Machine-learning estimates, not calculations

[ML-estimated r2SCAN+rVV10] Pm-3m BaMoO3 (100)/Fd-3m Ti2C (110) junction: work of separation (WoS) = 3.8 J/m²
[ML-estimated r2SCAN+rVV10] P63/mmc Nb2GaC (0001)/Fm-3m Co (100) junction: work of separation (WoS) = 4.7 J/m²
[ML-estimated r2SCAN+rVV10] Tl (0001) deposited on KCl (110) (remark: this method failed a lab check: a work of adhesion's change between two substrates): interfacial cleavage energy = 0.3 J/m²
[ML-estimated r2SCAN+rVV10] P21/c MoO2 (100)/P63/mmc Ru (0001) junction: work of separation (WoS) = 2.6 J/m²
[ML-estimated r2SCAN+rVV10] R-3m Bi(0001) on P-62m TaN(10-10): work of separation (WoS) = 1.6 J/m²
[ML-estimated r2SCAN+rVV10] Pm-3m TiRe (100)/P4/nmm NaMgAs (001) junction (remark: this method failed a lab check: work of separation): work of separation (WoS) = 1.1 J/m²
[ML-estimated r2SCAN+rVV10] P63/mmc WB2 (10-12)/Pm-3m YZn (110) junction: work of separation (WoS) = 3.4 J/m²
[ML-estimated r2SCAN+rVV10] Pm-3m VTc(100) on Cmcm BaPd(010): work of separation (WoS) = 1.8 J/m²
[ML-estimated r2SCAN+rVV10] Im-3m Fe (100)/P-4m2 InGaP2 (100) [zincblende (110)] junction (remark: this method failed a lab check: work of separation): work of separation (WoS) = 2.8 J/m²
[ML-estimated r2SCAN+rVV10] P-3m1 TiTe2 (0001)/Pm-3m YbPd (111) junction: work of separation (WoS) = 1.3 J/m²
[ML-estimated r2SCAN+rVV10] Fd-3m LuIr2(111) on P-62m Pt2Ge(10-10): work of separation (WoS) = 4.1 J/m²
[ML-estimated r2SCAN+rVV10] Pm-3m LuMg(100) on I4/mcm CuAl2(211): work of separation (WoS) = 3 J/m²
[ML-estimated r2SCAN+rVV10] Pnma Ni2Ge(101) on Im-3m Mo(111): work of separation (WoS) = 4.1 J/m²
[ML-estimated r2SCAN+rVV10] Pnma HfSi (001)/Fm-3m CaF2 (110) junction (remark: this method failed a lab check: work of separation): work of separation (WoS) = 0.9 J/m²
[ML-estimated r2SCAN+rVV10] Pm-3m Ti3InN (111)/Pm-3m FeNi3 (111) junction: work of separation (WoS) = 4.6 J/m²
[ML-estimated r2SCAN+rVV10] Nb(110) on GeO2(100) (rutile structure) (remark: this method failed a lab check: a work of adhesion's change between two substrates): interfacial cleavage energy = 3.6 J/m²
[ML-estimated r2SCAN+rVV10] P63/mmc Ti2AlC (0001)/P-3m1 SrMg2Bi2 (0001) junction (remark: this method failed a lab check: work of separation): work of separation (WoS) = 2.2 J/m²
[ML-estimated r2SCAN+rVV10] Pnma Ru2Si (001)/P63/mmc La (0001) junction: work of separation (WoS) = 3.5 J/m²
[ML-estimated r2SCAN+rVV10] Ia-3 La2O3 (110)/Fm-3m PbF2 (110) junction: work of separation (WoS) = 1.4 J/m²
[ML-estimated r2SCAN+rVV10] Ga (010) deposited on baddeleyite-structured HfO2 (111) (remark: this method failed a lab check: a work of adhesion's change between two substrates): interfacial cleavage energy = 0.7 J/m²
[ML-estimated r2SCAN+rVV10] Pm-3m RbMnF3(100) on P63/mmc AgAlO2(10-10): work of separation (WoS) = 0.7 J/m²
[ML-estimated r2SCAN+rVV10] Pnma ZrPtGe (001)/I41/amd TiO2 (101) junction (remark: this method failed a lab check: work of separation): work of separation (WoS) = 1.1 J/m²
[ML-estimated r2SCAN+rVV10] P63/mmc Ti2AlN (0001)/I4/mcm Nb5Ge3 (101) junction: work of separation (WoS) = 4.7 J/m²
[ML-estimated r2SCAN+rVV10] Cmcm LaRh (111)/R-3m Bi (0001) junction: work of separation (WoS) = 1.3 J/m²